| Crystal | Theory | Remark | Interface separation energy [J/m2] |
|---|---|---|---|
| cadmium(0001) deposited on Si-terminated caesium chloride-type ruthenium monosilicide (111) | ML-r2SCAN+rVV10 | this method failed a lab check | 1.64 |
| CuZn(110) deposited on W5Si3-type pentatungsten trisilicide (101) | ML-r2SCAN+rVV10 | this method failed a lab check | 3.24 |
| Rh(111) on WSi-ended W5Si3(110) (W5Si3 structure) | ML-r2SCAN+rVV10 | this method failed a lab check | 5.46 |
| cerium(111) deposited on antifluorite-type lithium oxide (110) | ML-r2SCAN+rVV10 | this method failed a lab check | 1.32 |
| Al(111) on SiO2(100) (rutile structure) | ML-r2SCAN+rVV10 | this method failed a lab check | 0.21 |
| AgMg(110) deposited on rock salt-type lithium fluoride (110) | ML-r2SCAN+rVV10 | this method failed a lab check | 0.57 |
| Ni(001) on Ti-ended TiB2(0001) (aluminium diboride structure) | ML-r2SCAN+rVV10 | this method failed a lab check | 5.72 |
| iron(110) deposited on α-MoB-type tungsten monoboride (112) | ML-r2SCAN+rVV10 | this method failed a lab check | 4.62 |